# Learned estimates of DFT results for possibly hypothetical materials (not calculations)

With ML-r2SCAN, we obtain for MgHfS3 (Ama2) a valence-band hole effective mass of 0.8 mₑ.

Calculations on BaGa2O4 (P63) with ML-r2SCAN yield a valence-band hole effective mass of 8 mₑ.

Calculations on CdZnLaOF5 (Cmm2) with ML-r2SCAN+rVV10, averaged at 300 K yield a ⟨m_h*⟩ of 2.0 mₑ.

With ML-r2SCAN+rVV10, we obtain for C7H7Cl2NO2S (P-1) a valence-band hole effective mass of 9 mₑ.

Calculations on strontium metaniobate (SrNb2O6) (Pm-3, No. 200) with an ML model of a calculation of effective masses (r2SCAN on HSE06's structure, without spin-orbit coupling) yield a ⟨m_h*⟩ of 2.6 mₑ.

With ML-r2SCAN, we obtain for gadolinium tantalate (GdTaO4) (C2/c, No. 15) a valence-band hole effective mass of 2.4 mₑ.

With ML-HSE06 with spin-orbit coupling where it matters, averaged at 300 K, over all directions, we obtain for Ni2(NH3)In4N4F4 (P-31c) a HSE06 mean hole effective mass m_h* of 2.0 mₑ.

With ML-r2SCAN+rVV10, we obtain for C12H12VBr2N6 (P-1, No. 2) a valence-band hole effective mass of 19 mₑ.

Calculations on C15H15NSe2 (P-1, No. 2) with ML-r2SCAN+rVV10 yield a valence-band hole effective mass of 6 mₑ.

With ML-r2SCAN, we obtain for InSe3Tl3 (P-1, No. 2) a valence-band hole effective mass of 0.7 mₑ.

Calculations on C12H8CuSb4O2 (P-1) with ML-r2SCAN+rVV10 yield a valence-band hole effective mass of 3.1 mₑ.

Calculations on MgTa2N4 (P63mc) with ML-r2SCAN yield a valence-band hole effective mass of 1.0 mₑ.

With ML-r2SCAN+rVV10, we obtain for ordered In2Si0.5Ge0.5F6 (P1, No. 1) a valence-band hole effective mass of 2.8 mₑ.

Calculations on Bi2I6SbTe2Tl (C2, No. 5) with ML-r2SCAN+rVV10 yield a valence-band hole effective mass of 0.9 mₑ.

With ML-r2SCAN+rVV10, we obtain for Ba3F23O15TaTc6 (P1, No. 1) a valence-band hole effective mass of 36 mₑ.

With ML-r2SCAN+rVV10, we obtain for Ce3Na3Ni2Pt3Se15Si2 (P-1, No. 2) a valence-band hole effective mass of 8 mₑ.

Calculations on Rb2LiKCl4 (P4mm) with ML-r2SCAN+rVV10 yield a valence-band hole effective mass of 3 mₑ.

Calculations on InAl3S6 (P31) with ML-r2SCAN yield a valence-band hole effective mass of 3.1 mₑ.

With ML-r2SCAN, we obtain for Bi2MgNiSe4Cl2 (C2/m) a valence-band hole effective mass of 0.9 mₑ.

Calculations on BeCaHI5 (Cmc2_1, No. 36) with ML-r2SCAN+rVV10 yield a valence-band hole effective mass of 1.9 mₑ.

Calculations on KNiH3 (R-3) with ML-r2SCAN yield a valence-band hole effective mass of 4 mₑ.

With ML-r2SCAN, we obtain for Ru2TiSi (Fm-3m) a valence-band hole effective mass of 0.21 mₑ.

With ML-r2SCAN, we obtain for K2LiP (C2/m, No. 12) a valence-band hole effective mass of 4 mₑ.

Calculations on CaGe2S8Y2 (Cc, No. 9) with ML-r2SCAN yield a valence-band hole effective mass of 4 mₑ.